# Learned estimates of DFT results (not simulated directly)

When CuMn5N4 (space group C2/m) is calculated with ML-DFT-r2SCAN, the predicted bandgap is 0.00 eV.
When the KTa0.75Nb0.25O3/PbSn0.75Ti0.25O3 heterojunction on BaZr0.75Ti0.25O3(001) is calculated with an ML model of a dielectric-dependent hybrid with spin–orbit coupling (remark: this method failed a lab check), the valence band step from PbSn0.75Ti0.25O3 to KTa0.75Nb0.25O3 is -0.40 eV.
When LaRuSn2 (space group Cmcm) is calculated with ML-DFT-r2SCAN, the modulus of elasticity in shear is 37.1 GPa.
We ran ML-r²SCAN+rVV10 on amorphous SiC2.571 (1.859 g/cc) (remark: a learned potential made the glass) and found that its modulus of elasticity is 123 GPa.
We ran ML-r²SCAN+rVV10 on tetragonal MnO2(100) deposited on rhombohedral Al2O3(01-12) (remark: this method failed a lab check) and found that its work of separation (WoS) is 1.78 J/m2.
We ran ML-r²SCAN with HSE06's shift on amorphous Si23.6B9.6Zr6.8O30N30 (remark: a learned potential made the glass; this method failed a lab check) and found that its predicted optical band gap Eg from the Tauc plot is 3.80 eV.
When Pd4Mn3Si (space group R3) is calculated with ML-r²SCAN, from the Fermi surface, the mean plasma frequency is 2.52 eV.
When a Mo(110)/Na2O(111) stack is calculated with ML-r²SCAN+rVV10 with HSE06 band edges, the Ec − EF at the interface is 2.41 eV.